gallium nickel oxide Ga4Ni3O10 (space group Cmce), (130)-oriented surface / ML-RPBE / ΔE_H (RPBE): -1.59 eV